Surrogate-model predictions

{"formula": "B-terminated aluminium diboride-type HfB2(0001)–CuPd(110) interface", "xc": "ML-predicted r2SCAN+rVV10", "remark": "this method has passed no lab check, and failed one on pairs that react", "ideal work of separation (W_sep) [J/m²]": 4.11}
{"formula": "P-4m2 InGaP2(112) [zincblende (110)] on R3m BaTiO3(11-20)", "xc": "ML-predicted r2SCAN+rVV10", "separation work [J/m²]": 1.18}
{"formula": "I41/amd TbPO4(100) on P42/nmc HfO2(101)", "xc": "ML-predicted r2SCAN+rVV10", "separation work [J/m²]": 1.61}
{"formula": "face-centered cubic Pd(100)/Chevrel-phase Mo3Te4(10-11) interface", "xc": "ML-predicted r2SCAN+rVV10", "separation work [J/m²]": 2.03}
{"formula": "anti-ThCr2Si2-type Gd2BiO2(001)/t-HfO2(001) interface", "xc": "ML-predicted r2SCAN+rVV10", "remark": "this method failed a lab check: work of separation", "separation work [J/m²]": 1.93}
{"formula": "CrB-type NiB(010)/monoclinic TiO(20-1) interface", "xc": "ML-predicted r2SCAN+rVV10", "separation work [J/m²]": 3.25}
{"formula": "orthorhombic AlGaN2(010) [wurtzite (10-10)]/tetragonal Ba2OTe(001) interface", "xc": "ML-predicted r2SCAN+rVV10", "separation work [J/m²]": 1.23}
{"formula": "cubic LuRh2(110)/cubic Y2O3(110) interface", "xc": "ML-predicted r2SCAN+rVV10", "remark": "this method failed a lab check: work of separation", "separation work [J/m²]": 1.78}
{"formula": "α-W(110)/fluorite-type PtIn2(111) interface", "xc": "ML-predicted r2SCAN+rVV10", "separation work [J/m²]": 2.7}
{"formula": "cubic Cu3Au(111)/cubic TaIr3(111) interface", "xc": "ML-predicted r2SCAN+rVV10", "separation work [J/m²]": 4.3}
{"formula": "SiO2(001) (I-42d)/orthorhombic ScAlO3(100) interface", "xc": "ML-predicted r2SCAN+rVV10", "separation work [J/m²]": 2.54}
{"formula": "Im-3m Fe(111) on Fm-3m SrF2(110)", "xc": "ML-predicted r2SCAN+rVV10", "remark": "this method failed a lab check: work of separation", "separation work [J/m²]": 0.57}
{"formula": "trigonal Ag2F(01-11)/cubic ErNiSb(110) interface", "xc": "ML-predicted r2SCAN+rVV10", "remark": "this method failed a lab check: work of separation", "separation work [J/m²]": 2.21}
{"formula": "Nb(110) on Mo2N(100) (anti-anatase structure)", "xc": "ML-predicted r2SCAN+rVV10", "remark": "this method has passed no lab check, and failed one on pairs that react", "ideal work of separation (W_sep) [J/m²]": 4.1}
{"formula": "tetragonal CoPt(001)/rhombohedral CuAlO2(11-20) interface", "xc": "ML-predicted r2SCAN+rVV10", "remark": "this method failed a lab check: work of separation", "separation work [J/m²]": 1.57}
{"formula": "face-centered cubic Pd(111)/cubic CuI(111)A interface", "xc": "ML-predicted r2SCAN+rVV10", "remark": "this method failed a lab check: work of separation", "separation work [J/m²]": 1.2}